Properties predicted by machine learning for real and hypothetical materials:

Crystal, Symmetry, Functional, Estimated E_gap with SO coupling [eV]
orthorhombic AuMg4Ge3, "Pmm2, #25", ML-DFT (r2SCAN), 0.00
triclinic Cd2Cs2F7, "P-1, #2", ML-hybrid DFT (HSE06), 0.34
YScRh6, P4/mmm, ML-DFT (r2SCAN), 0.00
rhombohedral W6Ag6V3Al5, "R3m, #160", ML-DFT (r2SCAN), 0.00
monoclinic CoY2CsSe4, "C2/c, #15", ML-hybrid DFT (HSE06), 1.66
orthorhombic K2SbF5, "Immm, #71", ML-DFT (r2SCAN), 4.76
orthorhombic WNb3Ta2, "Cmmm, #65", ML-DFT (r2SCAN), 0.00
SrLa2Ag2Al7, R-3m, ML-DFT (r2SCAN), 0.00
tetragonal ZrCs2Br5Cl, "I4mm, #107", ML-r2SCAN+U, 3.01
rhombohedral AlZn3Zr2, "R-3m, #166", ML-DFT (r2SCAN), 0.00
monoclinic In10ScTe2Se3, "C2/m, #12", ML-hybrid DFT (HSE06), 0.00
orthorhombic FeBiBa2Te5, "Pnma, #62", ML-r2SCAN+rVV10, 0.54